Rough figures, taken from calculations and perturbed at random.

For the Mg_B-H_i complex in hexagonal boron nitride, the binding energy (positive if they attract) (between neutral defects) expected from approximate HSE is 5.05 eV.
If approximate r²SCAN is used for the B_Si-N_O complex in Si2N2O (disilicon dinitride oxide) (Cmc2_1, No. 36), the resulting transition level above valence band (+2/+1) is about -0.46 eV.
Approximate r²SCAN upper bound on the migration barrier (within the (0 0 1) plane) for W_i migration in ordered crystalline indium gallium zinc oxide (q=+4) (remark: In r2SCAN a form with the displaced host atom further from the guest, or the host further rearranged, lies up to 0.8 eV below the lowest compact form): about 1.70 eV.
With approximate HSE, the segregation energy (from the interior of Si) for substitutional Bi on Ge or Si sites at the Si0.5Ge0.5/Si(001) interface (1.69×10¹⁴ cm⁻²) (remark: the alloy is an ordered stand-in) is 0.0 eV.
Note that the approximate r2SCAN (VASP, relaxed) shift of the electron barrier for the P-doped a-Ni0.50Si0.50/Si contact (sample 3, dopant on Si site 1 in plane 2, with 4 Si neighbors) is about -0.57 eV.
